Predictions of a model fitted to DFT for possibly hypothetical materials (not first-principles results):

According to ML-r2SCAN+rVV10, the IrTe₂–ML WS₂ interface has a unrelaxed work of separation of 0.30 J/m².
According to ML-r2SCAN+rVV10, the NiTe₂–ML PtSe₂ interface has a unrelaxed work of separation of 0.32 J/m².
According to ML-r2SCAN+rVV10, the NiSi₂(111)–ML WSSe (Se side down) interface has a unrelaxed work of separation of 0.36 J/m².
At the ML-r2SCAN+rVV10 level, the graphite–ML SnS interface shows a unrelaxed work of separation of 0.31 J/m².
At the ML-r2SCAN+rVV10 level, the Al(100)–ML GaS interface shows a unrelaxed work of separation of 0.27 J/m².
At the ML-r2SCAN+rVV10 level, the In(001)–ML MoS₂ interface shows a unrelaxed work of separation of 0.43 J/m².
At the ML-r2SCAN+rVV10 level, the NbS₂–ML Bi₂Se₃ interface shows a unrelaxed work of separation of 0.27 J/m².
At the ML-r2SCAN+rVV10 level, the Ta₂Se–ML HfS₂ interface shows a unrelaxed work of separation of 0.38 J/m².
According to ML-r2SCAN+rVV10, the Sn(100)–ML BiOI interface has a unrelaxed work of separation of 0.30 J/m².
According to ML-r2SCAN+rVV10, the Cu(100)–ML MoSe₂ interface has a unrelaxed work of separation of 0.99 J/m².
At the ML-r2SCAN+rVV10 level, monolayer Bi2Te3 on Mg(0001) shows a unrelaxed work of separation of 0.68 J/m².
According to ML-r2SCAN+rVV10, the Co(0001)–ML PbI₂ interface has a unrelaxed work of separation of 0.59 J/m².